Estimates for ideal, clean interfaces

Within ML-r2SCAN+rVV10, a tetragonal TaP(001)/hexagonal Zr(10-11) stack is found to have a separation work of 4.81 J/m^2.
a tetragonal Ti3Ge(101)/trigonal MgBe2N2(0001) stack was studied in ML-r2SCAN+rVV10 (remark: this method failed a lab check: work of separation), where its separation work equals 1.59 J/m^2.